Machine-learning estimates, not calculations

- NdCd(110)/CdP2(100): estimated r2SCAN+rVV10 (remark: this method failed a lab check: work of separation) work of interfacial separation 1.55 J/m2
- Fd-3m LiGa(110) on R-3m KSmS2(10-14): estimated r2SCAN+rVV10 (remark: this method failed a lab check: work of separation) work of interfacial separation 0.64 J/m2
- Ca(001) coating on ReO3(110): estimated r2SCAN+rVV10 (remark: this method has passed no lab check, and failed one on pairs that react) work of separation (WoS) 2.75 J/m2
- Re(0001) coating on Ti-terminated Ti2SC(0001): estimated r2SCAN+rVV10 (remark: this method has passed no lab check, and failed one on pairs that react) work of separation (WoS) 5.09 J/m2
- Ta2C(0001)/Cr3C(011): estimated r2SCAN+rVV10 work of interfacial separation 5.37 J/m2
- In(110)/NiSi(011): estimated r2SCAN+rVV10 work of interfacial separation 1.7 J/m2
- P63/mmc ZrNi3(0001) on Pm-3m FeRh(100): estimated r2SCAN+rVV10 work of interfacial separation 4.13 J/m2
- Ti(0001) on OsB2(110) (ruthenium diboride structure): estimated r2SCAN+rVV10 (remark: this method has passed no lab check, and failed one on pairs that react) work of separation (WoS) 5.48 J/m2
- Al(111) on ZnO(11−20) (wurtzite structure): estimated r2SCAN+rVV10 (remark: this method failed a lab check: a work of adhesion's change between two substrates) work of separation (WoS) 1.65 J/m2
- Nb3Au(111)/CoSn2(100): estimated r2SCAN+rVV10 work of interfacial separation 3.1 J/m2
- β-Co(100)/Nb5Si3(100): estimated r2SCAN+rVV10 work of interfacial separation 4.71 J/m2
- WN(10-10)/NaScO2(10-11): estimated r2SCAN+rVV10 (remark: this method failed a lab check: work of separation) work of interfacial separation 0.5 J/m2
- PdSi(011)/Zr3Al3C5(0001): estimated r2SCAN+rVV10 work of interfacial separation 2.68 J/m2
- NbAu2(10-10)/monoclinic ZrO2(110): estimated r2SCAN+rVV10 (remark: this method failed a lab check: work of separation) work of interfacial separation 2.61 J/m2
- P-3m1 SiTe2(0001) on Cmc21 Rb2Se3(110): estimated r2SCAN+rVV10 (remark: this method failed a lab check: work of separation) work of interfacial separation 0.3 J/m2
- NdZn(110)/orthorhombic BiVO4(010): estimated r2SCAN+rVV10 (remark: this method failed a lab check: work of separation) work of interfacial separation 1.99 J/m2
- I4/mcm Ir3Si(101) on Pmmn TaNi3(010): estimated r2SCAN+rVV10 work of interfacial separation 5.25 J/m2
- RbDyO2(0001)/orthorhombic SrZrO3(010): estimated r2SCAN+rVV10 work of interfacial separation 0.35 J/m2
- Al(100)/Co2MnSi(211): estimated r2SCAN+rVV10 work of interfacial separation 3.48 J/m2
- P63/mmc Pm(0001) on Fd-3m Ti2C(111): estimated r2SCAN+rVV10 work of interfacial separation 3.39 J/m2
- V(110) coating on Nb2O5(110): estimated r2SCAN+rVV10 (remark: this method failed a lab check: a work of adhesion's change between two substrates) work of separation (WoS) 3.11 J/m2
- TiSi2(010) (Fddd)/Sb(01-15): estimated r2SCAN+rVV10 work of interfacial separation 1.49 J/m2
- I4/mmm La2BiO2(101) on P63/mmc Co(10-10): estimated r2SCAN+rVV10 work of interfacial separation 1.88 J/m2
- Fm-3m NaBr(100) on C2/m GaTe(20-1): estimated r2SCAN+rVV10 work of interfacial separation 0.15 J/m2
- B6O(01-12)/WO3(001): estimated r2SCAN+rVV10 work of interfacial separation 1.79 J/m2
- Rh2P(100)/ZnGa2O4(100): estimated r2SCAN+rVV10 (remark: this method failed a lab check: work of separation) work of interfacial separation 2.39 J/m2
- ZrS(001)/GdSb(100): estimated r2SCAN+rVV10 work of interfacial separation 1.25 J/m2
- trigonal SiO2(10-10)/Ag2GeO3(010): estimated r2SCAN+rVV10 work of interfacial separation 2.66 J/m2
- K2Pt(110)/ScNiSb(110): estimated r2SCAN+rVV10 work of interfacial separation 1.37 J/m2
- V(100)/Pt2Ge3(100): estimated r2SCAN+rVV10 work of interfacial separation 4.08 J/m2
- Bi2Al4O9(100)/SrZn2As2(10-11): estimated r2SCAN+rVV10 work of interfacial separation 0.31 J/m2
- V3Sb(100)/TiSb2(110): estimated r2SCAN+rVV10 work of interfacial separation 2.39 J/m2